This document contains no calculations or measurements, only machine-learned estimates of what each named method would give. Some random noise has been added.

In surrogate r2SCAN+rVV10, the relaxed work of separation associated with the Rh(001)/4H-type SiC(10-10) interface with O at an areal density of 7.5 nm^-2 (remark: this method failed its lab check) is 2.3 J/m².
Going by surrogate r2SCAN, the interfacial work of separation (both surfaces relaxed, impurity retained by the one that binds it more strongly) for Tl(0001) bonded to ζ-Fe2N-type Mo2C(110) with B at a dose of 9.2e14 cm^-2 in between (remark: not checked against measurements) should be about 1.1 J/m².
As for the Au(111)-on-TiN(001) (rock salt structure) interface carrying 0.42 ML of S (remark: not checked against measurements), the relaxed work of separation with surrogate r2SCAN comes out at 0.86 J/m2.
Within surrogate r2SCAN, the impurity-modified work of separation for the Ni(001)/SiC(110) (zinc blende structure) interface with an amount of N equivalent to 0.56 ML (remark: not checked against measurements) comes to 2.24 J/m².
At the surrogate r2SCAN level, the relaxed adhesion energy (work per area to split the interface, minimized over which surface keeps the impurity) for LaGaO3(120) (orthorhombic perovskite structure) coated with In(101), with S at a coverage of 2/3 ML at the boundary (remark: not checked against measurements) is 0.6 J/m².
Entry for Pd(001) on CrB-type VB(101) with H at a dose of 1.0e15 cm^-2 trapped beneath the film (remark: not checked against measurements): surrogate r2SCAN work of separation (relaxed separated slabs minus the joined interface, per unit area, with the impurity on its preferred side) = 2.92 J/m2.
For a system consisting of an interface holding 1.00 ML of N between In(101) and VSi-ended V3Si(001) (A15 structure) (remark: this method has passed no lab check, and failed one on pairs that react), the surrogate r2SCAN+rVV10 relaxed work of separation is about 0.9 J/m2.
The entry for the Pb(001)-on-Ta-ended TaB2(0001) (aluminium diboride structure) interface carrying a sheet density of 5.1e14 Mn atoms per cm² (remark: not checked against measurements) records the surrogate r2SCAN relaxed work of separation as 2.3 J/m².
With the surrogate r2SCAN+rVV10 functional, the film-substrate work of separation (including relaxation, with the impurity remaining on the surface where it is more stable) for an overlayer of TiAl(101) on HfO2(111) (baddeleyite structure) with Cl at 1/3 monolayer coverage at the buried interface (remark: this method failed a lab check: a work of adhesion's change between two substrates) works out to about 0.4 J/m2.
For the Al3Sc(111)-on-C49-type TiSi2(111) interface carrying S at 5.8 atoms per nm² (remark: not checked against measurements), surrogate r2SCAN gives the work of separation (relaxed, with the impurity staying on whichever surface gives the lower energy) as about 0.8 J/m².
With the surrogate r2SCAN functional, the work of separation (relaxed separated slabs minus the joined interface, per unit area, with the impurity on its preferred side) for a layer of Cu(111) on a substrate of MnP-type NiSi(011) with a sheet density of 1.3e15 O atoms per cm² sandwiched between them (remark: not checked against measurements) works out to 0.93 J/m2.
If surrogate r2SCAN+rVV10 is used for Fe(110) bonded to Al-ended LiAlO2(101) (γ-LiAlO2 structure) with H at 13.2 atoms per nm² in between (remark: this method failed a lab check: a work of adhesion's change between two substrates), the resulting interfacial work of separation (both surfaces relaxed, impurity retained by the one that binds it more strongly) is 1.0 J/m2.
The relaxed separation work for Ba(110) on TiN(110) (rock salt structure) with 1.83 ML of C trapped beneath the film (remark: not checked against measurements), according to surrogate r2SCAN, is 1.59 J/m².
Based on surrogate r2SCAN+rVV10, the separation energy per unit area (after relaxation, impurity kept on the side that minimizes the energy) for a film of Be(0001) on B-ended aluminium diboride-type TaB2(0001) with 3.5 atoms of H per square nanometre at the interface (remark: this method has passed no lab check, and failed one on pairs that react) is estimated at 2.1 J/m2.
Next is Cu(001)/polar orthorhombic hafnia-type HfO2(110) with 8.2e14 atoms/cm² of F between film and substrate (remark: not checked against measurements), where surrogate r2SCAN puts the work of separation after relaxation at about 1.2 J/m2.
The value we adopt for the surrogate r2SCAN+rVV10 relaxed work of separation (impurity left on the energetically preferred surface) of Rh(111) on Ga2O3(100) (β-gallia structure) with H at an areal density of 6.6 nm^-2 where the two meet (remark: this method failed a lab check: a work of adhesion's change between two substrates) is 0.6 J/m².
The surrogate r2SCAN+rVV10 functional places the relaxed separation energy per unit area for a layer of Au(111) on a substrate of W2C(111) (ζ-Fe2N structure) with F at a coverage of 0.77 ML sandwiched between them (remark: this method has passed no lab check, and failed one on pairs that react) at about 0.62 J/m².
